Estimates, from a fitted model

For each compound: ML-estimated energy gap [eV]; ML-estimated Debye temperature θ_D [K]
Pr2HgO4 3.0 270
SrFe2SiS4 1.4 310
AgSe2 0.9 190
Ag2CdSnTe3S 0.9 160
K2Al3AgTe6 1.9 170
Sr3Ta5NO14 3.0 440
Rb2CeCl6 2.9 160
AlRh4Se8 0.65 280
Mg2.85Zn0.15Sb2 0.9 230
Na4H2RhN6O13 2.7 280
Mg0.85Fe0.15O 3.6 820
Ba3Ho2(PSe4)4 2.2 180
R3m CdInSbSe 0.65 190
TbSrSe3Au 1.9 200
Cs3AsRh3Se9 1.0 160
Sr6ZrO8 5.0 430